Machine-learning estimates, not calculations

## film of TiAlN2(001) [rock salt (100)] on Ba2NF(01-12)
ML-predicted r²SCAN+rVV10 results
remark: this method failed a lab check: work of separation
W_sep: 0.45 J m⁻²

## film of V2Se9(110) on CaZrO3(010)
ML-predicted r²SCAN+rVV10 results
W_sep: 0.76 J m⁻²